Estimates from a network trained on simulations for materials that may not exist (not first-principles results).

compound  symmetry  theory  heat of formation [eV/atom]
orthorhombic LaTi3VPd3  Imm2, orthorhombic  ML-DFT (r2SCAN)  -0.43